Properties predicted by machine learning for materials that may not exist (not simulated directly)

amorphous SiO2/HfO2 with an oxide layer of 50% La and 50% Nd by ML-DFT-r2SCAN (remark: a learned potential made the glass; this method failed a lab check; the HfO2 is largely crystalline) => threshold shift -0.62 V
Mg8AgAl2 (space group I4/mmm), (101) surface by ML-DFT-r2SCAN => surface energy 0.8 J/m2
GaN/amorphous Hf$_{0.8}$Ta$_{0.2}$O$_{2.1}$ interface by ML-r2SCAN with hybrid band edges (remark: a learned potential made the glass; this method failed a lab check) => electron barrier 1.7 eV
amorphous W38Sn36Zn26 oxide by ML-r2SCAN+rVV10 (remark: a learned potential made the glass) => formation energy -2.0 eV/atom
InB$_{5}$O$_{10}$H$_{2}$ (space group C2), (10-2) face by ML-DFT-r2SCAN => surface energy 1.0 J/m2
IrTe$_{2}$–1L HfSe$_{2}$ interface by ML-r2SCAN+rVV10 with HSE06 band edges (remark: this method failed a lab check) => electron barrier 0.3 eV
α-Ga$_{2}$O$_{3}$(0001) covered by Ir$_{2}$P by ML-r2SCAN with HSE06 band edges (remark: this method failed a lab check) => electron barrier 1.4 eV
Fr4Li4CrMo3O16 (space group P-43m) by ML-QSGW => predicted band gap 7.7 eV